Estimated by a model fitted to DFT

## Sr4P2O (110) covered by Ni3Ge (111)
ML-predicted r2SCAN+rVV10 results
remark: this method failed a lab check: work of separation
work of separation: 0.9 J/m2

## RbF (100) covered by SnF4 (001)
ML-predicted r2SCAN+rVV10 results
work of separation: 0.2 J/m2

## InAs (100) covered by ErSb (100)
ML-predicted r2SCAN+rVV10 results
remark: this method failed a lab check: work of separation
work of separation: 1.1 J/m2

## rutile-structured GeO2 (110)–Sr (111) interface
ML-predicted r2SCAN+rVV10 results
remark: this method failed a lab check: a work of adhesion's change between two substrates
work of separation: 2.36 J/m2

## ZrRh3 (111) covered by LaH2 (110)
ML-predicted r2SCAN+rVV10 results
work of separation: 2.21 J/m2

## trigonal GeO2 (10-11) covered by YZn (111)
ML-predicted r2SCAN+rVV10 results
remark: this method failed a lab check: work of separation
work of separation: 3.14 J/m2

## RhTe (10-10) covered by TaO2 (100)
ML-predicted r2SCAN+rVV10 results
work of separation: 0.29 J/m2

## IrO2 (101) covered by MoP (0001)
ML-predicted r2SCAN+rVV10 results
work of separation: 5.03 J/m2